Machine-learning estimates, not calculations

polar orthorhombic HfO2, vacancy left by a missing Hf atom in the first coordination shell of a vacancy left by a missing Hf atom; estimated HSE06 (remark: shallow levels aren't counted); transition level above valence band (0/-1) 1.62 eV
wurtzite GaN, Na-on-Ga substitution and an interstitial Ga atom on neighbouring sites; ML-predicted HSE06 (remark: shallow levels aren't counted); +2/+1 level, VBM-referenced 0.1 eV
α-quartz silica, substitutional fluorine on the oxygen site next to interstitial vanadium; surrogate HSE (remark: shallow levels aren't counted); transition level above valence band (-1/-2) 7.52 eV
4H-SiC, Cl_Si substitution next to a Ni_i interstitial; ML-HSE06 (remark: shallow levels aren't counted); transition level for +3/+2 relative to the VBM 0.55 eV
α-Al2O3, S substituting for O next to an extra Cu atom between lattice sites; estimated HSE06 (remark: shallow levels aren't counted); +3/+2 ionization level above the VBM 1.03 eV
w-AlN, Ni atom at an interstitial site beside substitutional Si on the N sublattice; estimated HSE06 (remark: shallow levels aren't counted); location of ε(+3/+2) above the valence band edge 0.83 eV